Provenance: each value below was estimated by a machine-learned model emulating the named method, and none was calculated or measured. Some random noise has been added.

Property: binding energy (positive if they attract) (between neutral defects); system: the Sc_i-Cl_O complex in hexagonal La2O3; estimated DFT-HSE06 value: about 0.0 eV.
For a B–Te defect pair (B_{i}–Te_{P}) in zinc-blende InP (F-43m), the estimated DFT-HSE06 pairing energy for neutral defects (> 0 is attractive) is 0.54 eV.
System: P on S's site next to interstitial N in 2H-WS2 (P63/mmc); functional: estimated DFT-HSE06; pairing energy for neutral pair from neutral constituents (energy cost of separating the pair): 1.44 eV.
Using estimated DFT-HSE06, we find that the pairing energy for neutral pair from neutral constituents (energy cost of separating the pair) for manganese in an interstitial position paired with fluorine replacing sulfur in tungstenite (WS2) (P63/mmc, No. 194) is 0.2 eV.
Based on estimated DFT-HSE06, the binding energy (positive = bound) for neutral defects for a Sb dopant on a S site neighboring a Re dopant on a W site (Sb_S–Re_W) in 2H-WS2 (P63/mmc, #194) is estimated at about 1.16 eV.
What does estimated DFT-HSE06 give for the E_bind (neutral defects, energy released on pairing) of interstitial Ru next to interstitial S in zinc-blende GaAs (F-43m)? 1.29 eV.
For the pair binding energy (neutral defects, > 0 is attractive) of a vacancy of Al next to Cr on Al's site in rhombohedral LaAlO3 (R-3c), estimated DFT-HSE06 yields 1.4 eV.
Density functional theory with estimated DFT-HSE06 puts the pair binding strength (energy by which the neutral pair lies below its separate neutral constituents) for one Zr atom adsorbed on the sheet and Si substituting for Se side by side in monolayer MoSe2 at about 1.36 eV.
The estimated DFT-HSE06 data give the association energy (positive means attraction) for neutral pair from neutral constituents for H on F's site next to Ni on Ca's site in CaF2 (Fm-3m) as 5.13 eV.
For a system consisting of a pair of adjacent defects in monolayer WS2 comprising N occupying one S site and one P atom in place of a host W atom, the estimated DFT-HSE06 neutral-state binding energy is 1.03 eV.
The E_bind (neutral pair from neutral constituents, energy released on pairing) that estimated DFT-HSE06 assigns to the Te–Se complex (Te(O)–Se(O)) in rutile GeO₂ is 0.6 eV.
Note on the F-Sc pair (F$_\text{i}$–Sc$_\text{i}$) in tungstenite (WS$_2$) (P6$_3$/mmc, hexagonal): E$_b$ (isolated defects minus complex) for neutral pair from neutral constituents with estimated DFT-HSE06 is 2.48 eV.
The estimated DFT-HSE06 functional places the neutral-state binding energy for the first-neighbour pair formed by the Na adatom and As at a site normally held by S in monolayer MoS2 at 2.2 eV.
The binding energy of the complex for neutral pair from neutral constituents (energy released on pairing) that estimated DFT-HSE06 assigns to a Pt–Ni defect pair (Pt_Zn–Ni_i) in ZnTe (zinc telluride) is 1.3 eV.
